Machine-learning estimates, not calculations

rutile SnO2, Hf interstitial with charge +2
functional: estimated r2SCAN
rate-limiting migration barrier: 1.82 eV

SiC (F-43m), vacancy-mediated Sn diffusion, 3C, on C's site, paired with a vacancy of C, charge +2
functional: estimated HSE06
rate-limiting migration barrier: 7.31 eV

Si, interstitial Ru, q = +2, diamond-cubic
functional: estimated r2SCAN
rate-limiting migration barrier: 1.27 eV

BN (F-43m), migration of interstitial Br, zinc-blende, charge +1
functional: ML-estimated r2SCAN
long-range migration barrier: 2.75 eV

InGaAs2 (P-4m2), migration of interstitial W, ordered zinc-blende, charge +2
functional: estimated HSE06
hopping barrier for long-range diffusion: 1.1 eV

θ-Al2O3, Al-site Nb with an adjacent Al vacancy [-1]
functional: ML-predicted HSE06
migration barrier: 2.8 eV

Au (Fm-3m), Zr_Au–V_Au complex, fcc
functional: ML-r2SCAN
hopping barrier for long-range diffusion: 0.95 eV

ZnO (P63mc), Ni_i [+3], wurtzite
functional: ML-estimated r2SCAN
diffusion barrier: 0.91 eV